Crystal & Symmetry & Functional & R2SCAN gap without the coupling [eV] \\
\hline
RbZnAgAs2Se5 & Cmme & ML-DFT-r2SCAN & 1.20 \\